At the ML-r2SCAN level, orthorhombic intermetallic Mg3In11 (Immm) shows an ω_p,min of 6.04 eV.

According to ML-r2SCAN, orthorhombic Cu3TeS2 (Cmcm) has an ω_p,min of 1.22 eV.

According to ML-r2SCAN, tetragonal Y4Si3Sb5 (P-4m2) has an ω_p,min of 1.61 eV.

At the ML-r2SCAN level, triclinic Zn3FeCu8SiPd4 (P1) shows an ω_p,min of 3.53 eV.